Machine-learning estimates for possibly hypothetical materials (not first-principles results).

Within ML-r²SCAN+rVV10 with HSE06 band edges, single-layer MoSSe (S side down)/Mg(10-10) (remark: this method failed a lab check) is found to have an electron barrier of 0.3 eV.
single-layer ZrS3/TiN(110) was studied in ML-r²SCAN+rVV10, where its unrelaxed work of separation equals 2.9 J/m².
Within ML-r²SCAN, Cs2LaYSe4 (space group Pmmn) is found to have an electronic permittivity by r2SCAN of 4.9.
Within ML-GGA-PBEsol, MgCuSi2As4 (space group I-4) is found to have a predicted band gap of 0.0 eV.
Within an ML model of a dielectric-dependent hybrid with spin–orbit coupling, K0.5Ag0.5Ta0.5Nb0.5O3/SrSnO3, strained to KNbO3 (001) (remark: this method failed a lab check) is found to have an electron barrier from the first layer into the second of 0.6 eV.
Within ML-r²SCAN+rVV10, monoclinic C19H16AuClN2 (space group No. 9) is found to have a hole mass of 9 m_e.
A (001) slab of orthorhombic BaRh6Al6 (space group No. 71) was studied in ML-RPBE, where its adsorption energy of O by RPBE equals -0.6 eV.
Within ML-r²SCAN+D3, amorphous Ge24Sb47S21Se8 (remark: a learned potential made the glass) is found to have a formation energy of 0.0 eV/atom.
Within ML-r²SCAN, tetragonal Sr2CuGa3Al4 (space group No. 115) is found to have a shear modulus of 40 GPa.
Within ML-HSE06 on a learned potential's paths, vacancy-mediated La self-diffusion in tetragonal Li2LaInSe4 (space group No. 121) (ion charge: 2, path: the easiest) is found to have a migration barrier of 1.9 eV.
Within ML-r²SCAN, DyMg2Ir3 (space group I4/mmm) is found to have a resistivity at 300 K of 9 μΩ cm.
SiO2-Ta2O5-MgO-TiO2 glass (molar ratio 60:17.6:15.3:7.1) was studied in an ML model of a learned potential, where its density equals 4.0 g/cm³.